## RhNi14Sb (Amm2)
ML-DFT-r2SCAN results
K/G: 2.45

## monoclinic MnB₁₄H₂₄C₁₂N₁₄ (No. 5)
ML-r2SCAN+rVV10 shifted to the HSE06 gap results
static refractive index n(0): 1.70

## tetragonal Al₃BeLiN₄ (No. 88)
ML-DFT-r2SCAN results
hole effective mass in the ab plane: 2.43 m₀

## TiNi2F8 (Fmmm)
ML-DFT-HSE06 results
αe: 10.9 Å³ per formula unit